KUS3Cl (space group P21/m) by ML-DFT-r2SCAN → distance to the next valence band 0.081 eV
CdZnAsI (space group Pna21) by ML-r2SCAN+rVV10 → distance to the next valence band 0.003 eV